Surrogate-model predictions

## CaF2 (Fm-3m), O_F substitutional defect with Sc on the Ca sublattice as its nearest neighbour
surrogate HSE06 results
remark: shallow levels aren't counted
thermodynamic charge transition level (+1/0) from the valence band: 3.18 eV

## β-Si3N4, As_N substitution next to a Nb_Si substitution
estimated HSE06 results
complex binding energy with E_F at the valence band's top: -0.29 eV

## polar orthorhombic HfO2, nearest-neighbour configuration of one O atom in an interstitial position and substitutional Ag on the Hf site
ML-estimated HSE06 results
binding energy (positive if they attract) (Fermi level at mid-gap): -0.21 eV

## c-Si, single Al atom replacing Si immediately neighbouring Pd substituting for Si
ML-predicted HSE06 results
binding energy (positive if they attract) (Fermi level at mid-gap): 0.7 eV

## α-quartz SiO2, Be-on-Si substitution and a single Zr atom replacing Si on neighbouring sites
surrogate HSE06 results
binding energy for Be_Si(+1) + Zr_Si(0) → Be_Si–Zr_Si(+1): 0.9 eV

## alpha-SnO (P4/nmm), one K atom in place of a host Sn atom immediately neighbouring one Al atom in place of a host Sn atom
surrogate HSE06 results
binding energy (positive if they attract) (Fermi level at the valence band's top): 0.54 eV

## wurtzite AlN (P63mc), As on the N sublattice next to substitutional Mg on the Al site
surrogate HSE06 results
remark: shallow levels aren't counted
(+1/0) level measured from the valence band maximum: 1.38 eV

## Ge, Ge-site I with an adjacent Ge vacancy [-2], diamond-cubic
ML-HSE06 results
migration barrier: 1.39 eV

## 2H-WS2 (P63/mmc), C_W-Li_W complex
surrogate HSE06 results
binding energy (positive if they attract) (C_W(-1) + Li_W(-1) → C_W–Li_W(-2)): 0.95 eV

## zinc-blende ZnSe, nearest-neighbor pair of interstitial Na and a P_Se substitution
ML-HSE06 results
binding energy of the complex formed via P_Se(-1) + Na_i(+1) → P_Se–Na_i(0): 0.61 eV

## MoS2 (P63/mmc), Ta_i^0, bulk 2H
ML-predicted r2SCAN results
rate-limiting migration barrier: 1.59 eV

## cubic CdTe, Br_Te-Zr_Cd pair
surrogate HSE06 results
energy gain upon Br_Te(+1) + Zr_Cd(+2) → Br_Te–Zr_Cd(+3): -0.6 eV

## diamond, F on C's site next to a vacancy of C
surrogate HSE06 results
binding energy of the pair in charge state +2: 5.39 eV

## β-Ga2O3, C on O's site next to Cu on Ga's site
ML-HSE06 results
fixed-charge binding energy for C_O(+1) + Cu_Ga(-1) → C_O–Cu_Ga(0): 2.57 eV

## GaAs, -2 state of Ni_Ga bound to a nearest-neighbour Ga vacancy, zinc-blende
ML-r2SCAN results
long-range migration barrier: 2.06 eV

## Cu2O (Pn-3m), Hf_Cu substitution next to substitutional Zr on the Cu sublattice
surrogate HSE06 results
energy gain upon Hf_Cu(+1) + Zr_Cu(0) → Hf_Cu–Zr_Cu(+1): 0.45 eV

## ZnTe (F-43m), interstitial Sn atom, q = 0, zinc-blende
surrogate r2SCAN results
migration barrier: 0.72 eV

## wurtzite ZnO, nearest-neighbor pair of a Fe atom at an interstitial site and a missing O atom
ML-predicted HSE06 results
remark: shallow levels aren't counted
thermodynamic +3/+2 level above the valence band: 0.69 eV

## baddeleyite (ZrO2), molybdenum atom occupying a zirconium site next to a Si_Zr substitution
surrogate HSE06 results
binding energy (positive if they attract) (Fermi level at the host's own trapped hole's level): 0.18 eV

## Al2O3 (C2/m), vacancy-mediated selenium diffusion, θ-phase, on O's site, paired with a vacancy of O, charge +2
ML-estimated r2SCAN results
diffusion barrier: 2.6 eV

## bixbyite In2O3, nearest-neighbour configuration of a single Zr atom replacing In and S on the O sublattice
ML-estimated HSE06 results
binding energy (positive if they attract) (S_O(+6) + Zr_In(+1) → S_O–Zr_In(+7)): -1.63 eV

## tetragonal SrTiO3, 1NN complex of the S_O substitutional defect with the Si_Ti substitutional defect
ML-estimated HSE06 results
remark: shallow levels aren't counted
+7/+6 ionization level above the VBM: 0.34 eV

## 4H-SiC, one F atom in place of a host C atom and the B_Si substitutional defect on neighbouring sites
estimated HSE06 results
defect-pair binding energy for B_Si(-1) + F_C(+2) → B_Si–F_C(+1): 2.53 eV

## orthorhombic Si2N2O, Y on the Si site beside F on the N site
ML-predicted HSE06 results
binding energy when E_F lies at mid-gap: 2.19 eV